Rough figures, taken from calculations and perturbed at random

Q: What does approximate HSE06 give for interstitial Ti diffusion in Ga2O3 (C2/m) (β-phase, charge +4)?
A: The activation energy for migration (along [0 0 1]) is 0.54 eV.

Task: estimate the approximate HSE06 result for a fluorine atom occupying an oxygen site paired with lanthanum replacing a zirconium atom in Hf0.5Zr0.5O2 in hafnia's polar orthorhombic form, with Hf and Zr in alternate (001) planes.
Answer: stabilization energy of the pair in F_O(+1) + La_Zr(-1) → F_O–La_Zr(0) 0.01 eV